Calculated results with some random noise added

Compound	Space group	System	Method	Remark	Result
c-elemental silicon	-	Si–Pt defect pair (Si_i–Pt_Si)	approximate DFT-HSE06	Pt_Si–Si_i(+1) has rearranged away from the named sites; Pt_Si–Si_i(0) has rearranged away from the named sites	ε(+1/0) − Ev -0.76 eV
indium gallium zinc oxide	No. 10	oxygen–gallium divacancy (Va_O–Va_Ga), an ordered alloy	approximate DFT-HSE06	v_Ga(-2) can rearrange into a lower defect; v_Ga can rearrange into a lower defect	complex binding energy for Va_Ga′′ + Va_O^•• -> (Va_Ga-Va_O)^× (isolated defects minus complex) 2.22 eV